Estimated by a model fitted to DFT

a LaOCl(001)/NaErS2(10-14) junction was studied in ML-r²SCAN+rVV10, where its ideal work of separation (W_sep) equals 0.63 J/m².
Within ML-r²SCAN+rVV10, a SrAg5(0001)/CdP2(110) junction (remark: this method failed a lab check: work of separation) is found to have an ideal work of separation (W_sep) of 1.22 J/m².